* Ta3VRu4 [P4/mmm]: ML-DFT-r2SCAN predicted electronic band gap 0.0 eV
* Pd(111)/1L PdSe2 contact: ML-r2SCAN+rVV10 work of separation without relaxation 1.8 J m⁻²